# Neural-network predictions for possibly hypothetical materials (not calculations)

Ca<sub>2</sub>Pd<sub>4</sub>GaGe<sub>3</sub> (P-4m2)
functional: ML-r2SCAN meta-GGA
intraband plasma frequency: 5.03 eV

Ti11B16RhC8 (R-3m)
functional: ML-r2SCAN meta-GGA
G-modulus: 222 GPa

Ir(111) on GaN(11−20) (wurtzite structure)
functional: ML-r2SCAN+rVV10
remark: this method failed a lab check
interfacial cleavage energy: 2.29 J m⁻²

orthorhombic RuSb<sub>2</sub>(101) on top of monoclinic Ba<sub>3</sub>P<sub>14</sub>(10-1)
functional: ML-r2SCAN+rVV10 with HSE06 band edges
VBM of RuSb<sub>2</sub> relative to Ba<sub>3</sub>P<sub>14</sub>: 1.28 eV